Estimates for ideal, clean interfaces

| crystal | method | remark | work of separation W_sep [J/m2] |
|---|---|---|---|
| tetragonal NbTe4 (111) on a cubic YIr2 (111) substrate | ML-estimated r2SCAN+rVV10 | - | 2.5 |
| P63/mmc Zr(10-10) on F-43m AlSb(110) | ML-estimated r2SCAN+rVV10 | this method failed a lab check: work of separation | 2.4 |
| rhombohedral NiS (10-11) on a cubic ScAl3 (100) substrate | ML-estimated r2SCAN+rVV10 | - | 2.4 |
| orthorhombic YGe3 (001) on a cubic Mo3Si (111) substrate | ML-estimated r2SCAN+rVV10 | - | 3.5 |
| Ti2N (111) (anti-rutile structure)–Zn (0001) interface | ML-estimated r2SCAN+rVV10 | this method has passed no lab check, and failed one on pairs that react | 2 |
| hexagonal MoN (10-11) on an orthorhombic PtGe2 (010) substrate | ML-estimated r2SCAN+rVV10 | - | 2.2 |
| orthorhombic Ir2Si (010) on a cubic ScB12 (100) substrate | ML-estimated r2SCAN+rVV10 | - | 3.9 |
| inverse perovskite Ti3InN (100) on a trigonal BaMg2Sb2 (0001) substrate | ML-estimated r2SCAN+rVV10 | this method failed a lab check: work of separation | 1.7 |